Ga4GeTe4 (space group I-4), neutral Te monovacancy (V_Te), Te-rich by ML-r2SCAN+rVV10 → formation energy E_f 2.74 eV
InGaO3 (space group P63/mmc), V on In's site by ML-r2SCAN with HSE06 band edges (remark: further charges may be stable) → (0/−) thermodynamic transition level above the valence band edge 3.78 eV